# Predictions of a model fitted to DFT for materials that may not exist (not simulated directly)

Calculations on Rb3Na3MnBr8 (R-3m) with ML-r²SCAN+U+rVV10 yield a hole effective mass mh* of 6 m_0.
With ML-r²SCAN, we obtain for Be2B2O5 (Cc, #9) a hole effective mass mh* of 3.1 m_0.
Calculations on LiCo2O4 (Pmmn, #59) with ML-r²SCAN+U yield a hole effective mass mh* of 2.9 m_0.
Calculations on In4Sn3I5Br5 (P1, #1) with ML-r²SCAN+rVV10 yield a hole effective mass mh* of 0.5 m_0.
Calculations on InAsSe3 (Cmc21, #36) with ML-r²SCAN+rVV10 yield a hole effective mass mh* of 0.7 m_0.
With ML-r²SCAN+U, we obtain for Bi4Mn3O7(BO3) (C2/m) a hole effective mass mh* of 4 m_0.
With ML-r²SCAN, we obtain for NaCd2GaF8 (Cmmm, #65) a hole effective mass mh* of 4 m_0.
With ML-r²SCAN, we obtain for AgPdTeF6 (P42nm, #102) a hole effective mass mh* of 3.2 m_0.
Calculations on TbYO3 (C2) with ML-r²SCAN yield a hole effective mass mh* of 5 m_0.
Calculations on Ca3GeCl8 (R-3m) with ML-r²SCAN+rVV10 yield a hole effective mass mh* of 2.4 m_0.
Calculations on Cs2K4NbSeSCl7 (P-1, #2) with ML-r²SCAN+rVV10 yield a hole effective mass mh* of 9 m_0.
Calculations on Sr12Mn2RhO18 (P1, #1) with ML-r²SCAN yield a hole effective mass mh* of 11 m_0.
With ML-r²SCAN+rVV10, we obtain for C22H18Ag4N4O8 (P-1, #2) a hole effective mass mh* of 8 m_0.
With ML-r²SCAN+U, we obtain for ThMnF6 (Fm-3m, #225) a hole effective mass mh* of 8 m_0.
With ML-r²SCAN, we obtain for KCuPSe3 (P21/c, #14) a hole effective mass mh* of 2.4 m_0.
With ML-r²SCAN+rVV10, we obtain for C14H10O4V (P-1, #2) a hole effective mass mh* of 20 m_0.
Calculations on Sn3MnI8 (R-3m, #166) with ML-r²SCAN+U+rVV10 yield a hole effective mass mh* of 1.2 m_0.
With ML-r²SCAN+U, we obtain for ZnV2(HAsO4)(AsO4)2 (P21/c, #14) a hole effective mass mh* of 14 m_0.
With ML-r²SCAN+rVV10, averaged at 300 K, we obtain for La4Sn3Bi2O15 (Pnma, #62) a direction-averaged hole mass of 2.9 m_0.
With ML-r²SCAN+rVV10, we obtain for Sr2SiS3 (Cmc21, #36) a hole effective mass mh* of 0.9 m_0.
Calculations on Sr(N3)Cl (P21/m) with ML-r²SCAN yield a hole effective mass mh* of 4 m_0.
With ML-r²SCAN, we obtain for ZnTeO3 (P21/c) a hole effective mass mh* of 4 m_0.
With ML-r²SCAN, we obtain for Ga2WN4 (Cc, #9) a hole effective mass mh* of 1.8 m_0.
Calculations on MgMnP2O7 (Cmcm, #63) with ML-r²SCAN+U yield a hole effective mass mh* of 13 m_0.